## amorphous Ti51Ta45Bi4 oxide
ML-r²SCAN with HSE06's shift results
remark: a learned potential made the glass; this method failed a lab check
estimated Tauc gap energy ET: 4.2 eV

## a-Si13.4Al12.3Y6La5.6O62.7
ML-r²SCAN with HSE06's shift results
remark: a learned potential made the glass; this method failed a lab check
estimated Tauc gap energy ET: 6.4 eV

## a-AgZrSe (atomic ratio Ag:Zr:Se = 19:14:67)
ML-r²SCAN with HSE06's shift results
remark: a learned potential made the glass; this method failed a lab check
estimated Tauc gap energy ET: 1.1 eV

## a-Te0.73Si0.12Ti0.1Ta0.05O2.025
ML-r²SCAN with HSE06's shift results
remark: a learned potential made the glass; this method failed a lab check
estimated Tauc gap energy ET: 3.6 eV

## a-Ge19.2Al19.2O50.5N11.1
ML-r²SCAN with HSE06's shift results
remark: a learned potential made the glass; this method failed a lab check
estimated Tauc gap energy ET: 4.1 eV

## a-Pb18.9Bi15.3W6O59.8
ML-r²SCAN with HSE06's shift results
remark: a learned potential made the glass; this method failed a lab check
estimated Tauc gap energy ET: 3.1 eV

## a-Si17.2La9.9B9.5O63.4
ML-r²SCAN with HSE06's shift results
remark: a learned potential made the glass; this method failed a lab check
estimated Tauc gap energy ET: 6.6 eV

## a-GeSbTe (atomic ratio Ge:Sb:Te = 11:13:76)
ML-r²SCAN with HSE06's shift results
remark: a learned potential made the glass; this method failed a lab check
estimated Tauc gap energy ET: 0.5 eV

## a-SiTe (atomic ratio Si:Te = 58:42)
ML-r²SCAN with HSE06's shift results
remark: a learned potential made the glass; this method failed a lab check
estimated Tauc gap energy ET: 1.1 eV

## a-Si29.8Al6.5O52.2N11.5
ML-r²SCAN with HSE06's shift results
remark: a learned potential made the glass; this method failed a lab check
estimated Tauc gap energy ET: 6.0 eV

## a-Si26.5B8.4Al1.5O55.4N8.3
ML-r²SCAN with HSE06's shift results
remark: a learned potential made the glass; this method failed a lab check
estimated Tauc gap energy ET: 6.2 eV

## a-Si20.1Bi15.8O64
ML-r²SCAN with HSE06's shift results
remark: a learned potential made the glass; this method failed a lab check
estimated Tauc gap energy ET: 4.2 eV

## amorphous B43Hf37Zr20 oxide
ML-r²SCAN with HSE06's shift results
remark: a learned potential made the glass; this method failed a lab check
estimated Tauc gap energy ET: 5.6 eV

## a-La0.55Hf0.36Zr0.07Te0.02O1.725
ML-r²SCAN with HSE06's shift results
remark: a learned potential made the glass; this method failed a lab check
estimated Tauc gap energy ET: 5.0 eV

## a-Al27La7.8Si4.3O60.9
ML-r²SCAN with HSE06's shift results
remark: a learned potential made the glass; this method failed a lab check
estimated Tauc gap energy ET: 6.3 eV

## a-Al19.3Si16P1.1O63.6
ML-r²SCAN with HSE06's shift results
remark: a learned potential made the glass; this method failed a lab check
estimated Tauc gap energy ET: 6.3 eV